Compound; Space group; Case; Method; Remark; Result
Y6As2TeS3; C2/m; (100) surface; ML-r²SCAN; -; work function 2.7 eV
Se-Si-S glass (28 at.% Si and 4 at.% S, balance Se); -; -; ML-r²SCAN+rVV10; a learned potential made the glass; density 3.3 g/cm³